Estimates for ideal, clean interfaces

formula & theory & remark & interfacial work of separation [J m-2] \\
\hline
Pd$_4$S(001) [P$\bar{4}$2$_1$c]/Hf$_2$Ge(101) [I4/mcm] & ML-predicted r²SCAN+rVV10 & - & 4.67 \\
C(0001) [P6$_3$/mmc]/TiO$_2$(100) [P4$_2$/mnm] & ML-predicted r²SCAN+rVV10 & this method failed a lab check: work of separation & 0.29 \\
HoS(100) [Fm$\bar{3}$m]/FeAl$_3$Si$_2$(001) [Pbcn] & ML-predicted r²SCAN+rVV10 & - & 1.63 \\
CoPt(101) [P4/mmm]/BaHI(001) [P4/nmm] & ML-predicted r²SCAN+rVV10 & this method failed a lab check: work of separation & 0.77 \\
Nb$_3$Ge(111) [Pm$\bar{3}$n]/C(0001) [P6$_3$/mmc] & ML-predicted r²SCAN+rVV10 & - & 1 \\
Pt$_3$Ge$_2$(101) [Pnma]/CaWO$_4$(112) [I4$_1$/a] & ML-predicted r²SCAN+rVV10 & this method failed a lab check: work of separation & 0.46 \\
Al(001) on a LaPO$_4$(010) substrate & ML-predicted r²SCAN+rVV10 & this method failed a lab check: a work of adhesion's change between two substrates & 0.48 \\
Pm-3m ZrIr3(110) on P63/mmc Ti3Al(0001) & ML-predicted r²SCAN+rVV10 & - & 5.65 \\
Fm-3m Rh(100) on Im-3m Ta(110) & ML-predicted r²SCAN+rVV10 & - & 6.62 \\
Ru(0001) on B-ended MoB2(0001) (rhombohedral MoB2 structure) & ML-predicted r²SCAN+rVV10 & this method has passed no lab check, and failed one on pairs that react & 4.65 \\
Pt$_2$Ge$_3$(100) [Pnma]/RuO$_2$(100) [P4$_2$/mnm] & ML-predicted r²SCAN+rVV10 & - & 2.07 \\
Co$_2$B(101) [I4/mcm]/MoP(10$\bar{1}$1) [P$\bar{6}$m2] & ML-predicted r²SCAN+rVV10 & - & 3.92 \\